Calculated results with some random noise added

* monoclinic HfO$_2$ (space group No. 14), Si$_{\mathrm{Hf}}$-H$_{\mathrm{i}}$: approximate HSE06 (-/+) defect level above the top of the valence band 3.52 eV
* sapphire (Al$_2$O$_3$), La$_{\mathrm{Al}}$-Si$_{\mathrm{Al}}$: approximate HSE06 (remark: some electrons of La_Al–Si_Al(-3) may be the host's own; some electrons of Si_Al(-3) may be the host's own) E$_{bind}$ (positive if bound) for (La$_{\mathrm{Al}}$–Si$_{\mathrm{Al}}$) (q = -3) from La$_{\mathrm{Al}}$ (q = 0) + Si$_{\mathrm{Al}}$ (q = -3) 1.36 eV